ZrMnGeO₆ in No. 102 was studied in ML-r2SCAN+U, where its zero-point vibrational energy equals 75 meV atom⁻¹.

K₂CuAs in No. 63 was studied in ML-r2SCAN, where its zero-point vibrational energy equals 22 meV atom⁻¹.

Within ML-r2SCAN, TeNb(SbO4)3 in R3c is found to have a zero-point vibrational energy of 71 meV atom⁻¹.

H₂Fe₂OS₂F₂ in No. 139 was studied in ML-r2SCAN, where its zero-point vibrational energy equals 97 meV atom⁻¹.

Dy₂Zr₂Mo₄O₁₉ in No. 26 was studied in ML-r2SCAN, where its zero-point vibrational energy equals 70 meV atom⁻¹.

Within ML-r2SCAN+rVV10, YSc₃S₆ in No. 11 is found to have a zero-point vibrational energy of 41 meV atom⁻¹.

Ba₂AuScO₄ in No. 123 was studied in ML-r2SCAN, where its zero-point vibrational energy equals 46 meV atom⁻¹.

GdBi₃Nb₄O₁₆ in No. 21 was studied in ML-r2SCAN, where its zero-point vibrational energy equals 61 meV atom⁻¹.

VIr2Pd2F15 in P321 was studied in ML-r2SCAN, where its zero-point vibrational energy equals 53 meV atom⁻¹.

Within ML-r2SCAN, ZrAgGa in F-43m is found to have a zero-point vibrational energy of 28 meV atom⁻¹.

Within ML-r2SCAN+rVV10, BaAgYTe2Se in Cmcm is found to have a zero-point vibrational energy of 19 meV atom⁻¹.

Within ML-r2SCAN+rVV10, HfGaTe₂ in No. 121 is found to have a zero-point vibrational energy of 21 meV atom⁻¹.